Compound; Space group; Functional; Predicted band gap [eV]
triclinic LaY2Sb3Te6S3; P-1, triclinic; ML-DFT-HSE06; 1.1